Surrogate-model predictions

Within ML-HSE06, Fe substituting for Hf as a nearest neighbour of the N-on-O substitution in m-HfO2 (remark: shallow levels aren't counted) is found to have a +4/+3 level below the conduction band minimum of 5.08 eV. Within estimated HSE06, the Sr_Ga-Cu_i complex in β-Ga2O3 is found to have a binding energy (positive if they attract) (Sr_Ga(-1) + Cu_i(+2) → Sr_Ga–Cu_i(+1)) of 0.98 eV. A nearest-neighbor pair of interstitial Cu and a Ba atom occupying a Hf site in HfZrO4 (Pc) (an ordered alloy) was studied in ML-estimated HSE06, where its charge-conserving binding energy for Ba_Hf(-1) + Cu_i(+2) → Ba_Hf–Cu_i(+1) equals 0.62 eV. Fe at a site normally held by Ga and substitutional I on the N site side by side in wurtzite GaN was studied in ML-estimated HSE06, where its reaction energy gain for Fe_Ga(0) + I_N(+2) → Fe_Ga–I_N(+2) equals 0.3 eV. The Pd_Si substitutional defect with an extra F atom between lattice sites as its nearest neighbour in diamond cubic Si was studied in estimated HSE06, where its binding energy for all-neutral constituents equals 1.34 eV. Within surrogate HSE06, substitutional Ge on the Si sublattice next to a H atom at an interstitial site in 4H-SiC is found to have an energy released by the reaction Ge_Si(0) + H_i(+1) → Ge_Si–H_i(+1) of 0.14 eV. Within ML-predicted HSE06, the nearest-neighbour configuration of a single In atom replacing Al and C occupying one O site in alpha-Al2O3 (R-3c) is found to have a binding energy (positive if they attract) (C_O(-1) + In_Al(0) → C_O–In_Al(-1)) of 0.5 eV. Pd interstitial in charge state +1 in diamond was studied in ML-r2SCAN, where its migration barrier equals 2.37 eV.